Output of a DFT surrogate for possibly hypothetical materials

At the ML-r2SCAN level, Ba2PdGa3Al4 [P-4m2] shows an elastic tensor component C11 of 98 GPa. At the ML-r2SCAN level, MnPd3Ge2 [Pnma] shows an elastic tensor component C11 of 191 GPa. According to ML-r2SCAN, cubic La4Pd12Ga [Im-3m, no. 229] has an elastic tensor component C11 of 154 GPa. At the ML-r2SCAN level, MnCo2InN [P4/mmm] shows an elastic tensor component C11 of 305 GPa. According to ML-r2SCAN, orthorhombic Rh2SiAs [Pmc21, no. 26] has an elastic tensor component C11 of 302 GPa. According to ML-r2SCAN+U, orthorhombic HfMnBiSbO8 [Ima2, no. 46] has an elastic tensor component C11 of 330 GPa. At the ML-r2SCAN+U level, monoclinic Sc8V4S15O5 [C2/c, no. 15] shows an elastic tensor component C11 of 140 GPa. At the ML-r2SCAN level, orthorhombic TaNiRhIr [Pmmm, no. 47] shows an elastic tensor component C11 of 429 GPa. According to ML-r2SCAN, monoclinic Sr8Pt2Au [C2/m, no. 12] has an elastic tensor component C11 of 34 GPa. According to ML-r2SCAN, cubic Ga5SiNi4Rh2 [P213, no. 198] has an elastic tensor component C11 of 266 GPa. At the ML-r2SCAN level, tetragonal CaGe2 [I4/mmm, no. 139] shows an elastic tensor component C11 of 88 GPa. At the ML-r2SCAN level, rhombohedral SrSc3(AsO3)4 [R32, no. 155] shows an elastic tensor component C11 of 136 GPa. At the ML-r2SCAN level, hexagonal ScMnSi [P-62m, no. 189] shows an elastic tensor component C11 of 190 GPa. According to ML-r2SCAN, tetragonal NAuSb [P4/nmm, no. 129] has an elastic tensor component C11 of 128 GPa. At the ML-r2SCAN level, tetragonal Ru2RhAg3 [P4mm, no. 99] shows an elastic tensor component C11 of 305 GPa. According to ML-r2SCAN, tetragonal HgZnGeS4 [I-4, no. 82] has an elastic tensor component C11 of 64 GPa. At the ML-r2SCAN level, tetragonal Ni2N [P4/mmm, no. 123] shows an elastic tensor component C11 of 371 GPa. According to ML-r2SCAN, tetragonal LaAu2Zn2 [I4/mmm, no. 139] has an elastic tensor component C11 of 113 GPa. At the ML-r2SCAN+rVV10 level, orthorhombic SrAl4S7 [Pmn21, no. 31] shows an elastic tensor component C11 of 54 GPa. According to ML-r2SCAN, monoclinic Mg8Ir2Au [C2/m, no. 12] has an elastic tensor component C11 of 112 GPa. At the ML-r2SCAN level, rhombohedral CaZnO2 [R-3m, no. 166] shows an elastic tensor component C11 of 222 GPa. At the ML-r2SCAN+rVV10 level, monoclinic Sr3ScP3 [P21/c, no. 14] shows an elastic tensor component C11 of 75 GPa. At the ML-r2SCAN level, tetragonal ordered PdGe0.5Sn0.5 [P4/mmm, no. 123] shows an elastic tensor component C11 of 157 GPa. At the ML-r2SCAN level, tetragonal InCuPt2 [P4/mmm, no. 123] shows an elastic tensor component C11 of 258 GPa. At the ML-r2SCAN level, CrAl3 [C2/m] shows an elastic tensor component C11 of 203 GPa. At the ML-r2SCAN level, orthorhombic Li2In2B2V4O16(OH)2 [Fdd2, no. 43] shows an elastic tensor component C11 of 148 GPa. At the ML-r2SCAN level, monoclinic Zr2V5Ga3Ir2Au2 [P2/c, no. 13] shows an elastic tensor component C11 of 257 GPa. At the ML-r2SCAN level, Sc4PdMgZn2 [R-3m] shows an elastic tensor component C11 of 142 GPa. According to ML-r2SCAN+U, monoclinic Cu3FeO4 [P21/c, no. 14] has an elastic tensor component C11 of 227 GPa. At the ML-r2SCAN level, La2FeGa4Ge2 [I4/mmm] shows an elastic tensor component C11 of 142 GPa. According to ML-r2SCAN, tetragonal CaCuGe [P4/nmm, no. 129] has an elastic tensor component C11 of 128 GPa. According to ML-r2SCAN, Ag6GeMoO8 [P63mc] has an elastic tensor component C11 of 99 GPa.